# Values estimated by a neural network for materials that may not exist

Ti₂TaN₃ (space group P3̄m1) by ML-r²SCAN -> ρ(300 K) 25.3 micro-ohm cm
In₀.₃₇₅Ga₀.₆₂₅As₀.₈₁₂₅Sb₀.₁₈₇₅/InAs₀.₈₁₂₅P₀.₁₈₇₅ heterojunction, strained to InP (001) by ML-HSE06+SOC (remark: this method failed a lab check) -> conduction band step from In₀.₃₇₅Ga₀.₆₂₅As₀.₈₁₂₅Sb₀.₁₈₇₅ to InAs₀.₈₁₂₅P₀.₁₈₇₅ -0.15 eV
amorphous Ti0.6Al0.4O1.8 on GaN by ML-r2SCAN with hybrid band edges (remark: a learned potential made the glass; this method failed a lab check) -> conduction band step from GaN to Ti₀.₆Al₀.₄O₁.₈ 1.09 eV
bilayer FeGa2S4 by ML-r2SCAN+rVV10 (remark: this method failed a lab check) -> energy per unit area required to separate the layers 0.263 J/m2
Ca9As2Se6 (space group Cmcm), (021) surface by ML-r2SCAN+rVV10 -> specific surface energy 0.69 J/m2
Li₃N(112̄0) [P6/mmm] deposited on ZrO₂(110) [Pca2₁], lattice match 3 by ML-r2SCAN+rVV10 with HSE06 band edges -> valence band step from ZrO₂ to Li₃N 2.63 eV
amorphous Zn–Ga–Sn–O (35.5 at.% Zn, 5.5 at.% Ga, 5.1 at.% Sn and 53.9 at.% O) by ML-r2SCAN+rVV10 (remark: a learned potential made the glass) -> gravimetric density 5.71 g/cm3
NiIn2O5 (space group P-1) by ML-r2SCAN+U -> ΔH_f -1.39 eV per atom
Ni₃VO₅ (space group Pbcm) by ML-HSE06 -> estimated band gap E_g 2.70 eV
K₂CaNb₂O₇ (space group I4/mmm) by ML-r2SCAN+rVV10 -> ΔH_f -2.91 eV per atom
ZnBe2O3 (space group Imm2), at 300 K by ML-r²SCAN -> lattice thermal conductivity without isotope scattering 45 W m-1 K-1
amorphous Si79Y19Al2 oxide by ML-r²SCAN (remark: a learned potential made the glass) -> static dielectric constant ε_0 5.96